Estimates for ideal, clean interfaces

Compound; Theory; Remark; Result
LaH2(110) on top of ZrW2(100); ML-r2SCAN+rVV10; -; work of separation (WoS) 2.24 J/m^2
Cu3Al(001) on top of PdCoO2(0001); ML-r2SCAN+rVV10; -; work of separation (WoS) 4.76 J/m^2
I-42m Zr3GeO8(101) on R-3m BaTiF6(11-20); ML-r2SCAN+rVV10; -; work of separation (WoS) 1.18 J/m^2
Fm-3m Rh(111) on C2/m TaTe2(20-1); ML-r2SCAN+rVV10; -; work of separation (WoS) 1.8 J/m^2
YNi2(110) on top of HfB12(110); ML-r2SCAN+rVV10; -; work of separation (WoS) 5.02 J/m^2
Ni(001) bonded to SrSnO3(001); ML-r2SCAN+rVV10; this method failed a lab check: a work of adhesion's change between two substrates; interfacial cleavage energy 2.3 J/m^2
cubic CdS(100) on top of LiRhO2(10-14); ML-r2SCAN+rVV10; -; work of separation (WoS) 1.15 J/m^2
BaCl2(001) on top of BaSi2O5(100); ML-r2SCAN+rVV10; -; work of separation (WoS) 0.81 J/m^2
V3Sb(111) on top of Ni2B(110); ML-r2SCAN+rVV10; -; work of separation (WoS) 5.23 J/m^2
MgAu(111) on top of LaMg3(111); ML-r2SCAN+rVV10; -; work of separation (WoS) 2.53 J/m^2
WSi2(101) on top of NiSb(10-10); ML-r2SCAN+rVV10; -; work of separation (WoS) 1.7 J/m^2
Ti(0001) bonded to Si-terminated RuSi(111); ML-r2SCAN+rVV10; this method has passed no lab check, and failed one on pairs that react; interfacial cleavage energy 4.32 J/m^2
Pmn21 WTe2(001) on P63/mmc MoTe2(0001); ML-r2SCAN+rVV10; this method failed a lab check: work of separation; work of separation (WoS) 0.31 J/m^2
SrGa4(112) on top of TiPtGe(100); ML-r2SCAN+rVV10; this method failed a lab check: work of separation; work of separation (WoS) 2.33 J/m^2
Cmmm Nb5B6(010) on Pm-3m Ba3SnO(110); ML-r2SCAN+rVV10; -; work of separation (WoS) 1.42 J/m^2
P6/mmm ThNi2(0001) on R-3m PtCoO2(0001); ML-r2SCAN+rVV10; -; work of separation (WoS) 5.37 J/m^2
P6/mmm YbSi2(10-11) on F-43m AlAs(110); ML-r2SCAN+rVV10; this method failed a lab check: work of separation; work of separation (WoS) 1.29 J/m^2
CuAl2(101) on top of Ag2BaS2(0001); ML-r2SCAN+rVV10; this method failed a lab check: work of separation; work of separation (WoS) 1.31 J/m^2
Ti6O(0001) on top of Zn(0001); ML-r2SCAN+rVV10; -; work of separation (WoS) 3.07 J/m^2
R-3m KSmS2(0001) on Fm-3m Tl2PtCl6(111); ML-r2SCAN+rVV10; -; work of separation (WoS) 0.43 J/m^2
MgH2(110) on top of ZnTe(110); ML-r2SCAN+rVV10; -; work of separation (WoS) 0.71 J/m^2
Ni2B(211) on top of Mo3Ga(110); ML-r2SCAN+rVV10; -; work of separation (WoS) 4.74 J/m^2
DyCl3(010) on top of Cu2CdSnTe4(101); ML-r2SCAN+rVV10; -; work of separation (WoS) 0.21 J/m^2
LaOF(101) on top of K2PtCl4(100); ML-r2SCAN+rVV10; -; work of separation (WoS) 0.32 J/m^2